{"compound": "amorphous 34.2Ta2O5-65.8SiO2 (mol%)", "method": "an ML model of a learned potential", "density [g/cm³]": 4.55}
{"compound": "Mg(0001) on K-ended KMgF3(001) (cubic perovskite structure)", "method": "ML-r2SCAN+rVV10", "remark": "this method failed a lab check", "work of separation [J/m²]": 0.21}
{"compound": "MgBa2Li6(110) surface", "space_group": "#12", "method": "ML-r2SCAN+rVV10", "work function [eV]": 2.63}
{"compound": "CuV2O5", "space_group": "P-1", "system": "N on O's site, in the growth that favours it most", "method": "ML-r2SCAN with HSE06 band edges", "remark": "further charges may be stable", "formation energy with Fermi level in mid gap [eV]": 2.69}
{"compound": "BiNi3", "space_group": "#59", "system": "Ni_Bi + Bi_Ni antisite pair, charge: 0", "method": "ML-r²SCAN", "energy to exchange two nearby atoms [eV]": 1.83}
{"compound": "In0.1875Al0.1875Ga0.625Sb/In0.0625Al0.25Ga0.6875Sb on GaSb(110)", "method": "ML-HSE06 + spin-orbit coupling", "remark": "this method failed a lab check", "electron barrier from the first layer into the second [eV]": 0.06}
{"compound": "amorphous 90Al2O3-10Ga2O3 (mol%)", "method": "ML-r2SCAN+rVV10", "remark": "a learned potential made the glass", "density [g/cm³]": 3.40}
{"compound": "Fm-3m KF(100) on Pm-3m CuAl(110)", "method": "ML-r2SCAN+rVV10", "remark": "this method failed a lab check", "work of separation [J/m²]": 0.54}
{"compound": "Mg2In2Se5", "space_group": "P4332", "method": "ML-r²SCAN", "mean lattice thermal conductivity with one isotope of each element at 300 K by the Boltzmann equation in r2SCAN [W/(m K)]": 2.50}
{"compound": "Sn3Cu4La2Ge", "space_group": "#11", "method": "ML-r2SCAN+rVV10", "predicted band gap [eV]": 0.00}
{"compound": "ZrLaN", "space_group": "#129", "method": "ML-r2SCAN+rVV10", "formation energy [eV/atom]": -1.22}
{"compound": "Al3ScO6", "space_group": "#2", "system": "Al_Sc + Sc_Al antisite pair, charge: 0", "method": "ML-r²SCAN", "energy to exchange two nearby atoms [eV]": 0.43}
{"compound": "amorphous 61GeO2-39BaO (mol%)", "method": "ML-r2SCAN+rVV10", "remark": "a learned potential made the glass", "Young's modulus [GPa]": 50.1}
{"compound": "Mg2Cs4K2O5", "space_group": "#136", "system": "oxygen-site vacancy (VO)", "method": "ML-HSE", "remark": "further charges may be stable", "transition level above valence band (+1/0) [eV]": 2.84}
{"compound": "Mn4GeSe2", "space_group": "#164", "system": "zirconium atom occupying a manganese lattice site (ZrMn)", "method": "ML-r2SCAN+rVV10 with HSE06 band edges", "remark": "further charges may be stable", "transition level above valence band (+1/0) [eV]": 1.09}
{"compound": "YSbS3", "space_group": "#11", "system": "yttrium on the antimony site (YSb), at the chemical potential limit most favorable to the defect", "method": "ML-r2SCAN+rVV10 with HSE06 band edges", "remark": "further charges may be stable", "formation energy with Fermi level in mid gap [eV]": 0.14}